According to ML-r2SCAN+rVV10, glassy (Y$_{2}$O$_{3}$)$_{0.607}$(SiO$_{2}$)$_{0.291}$(Lu$_{2}$O$_{3}$)$_{0.103}$ (remark: a learned potential made the glass) has a formation energy of -3.7 eV atom⁻¹.